a-SiO2/(Li,Po)Ox/a-HfO2 (Li:Po = 75:25 in the interlayer); ML-r2SCAN meta-GGA (remark: a learned potential made the glass; this method failed a lab check; the HfO2 is largely crystalline); threshold shift -1.076 V